| crystal | space group | theory | remark | result |
|---|---|---|---|---|
| Ca₈AlZn₇Pd₇Au₂ | Pmn2₁, no. 31 | ML-r²SCAN | - | predicted E_g 0.00 eV |
| Pm3̄m Ni₃Si(110)/Fm3̄m CaF₂(111) interface | - | ML-r²SCAN+rVV10 with HSE06 band edges | this method failed a lab check | barrier height Φ_Bn 3.16 eV |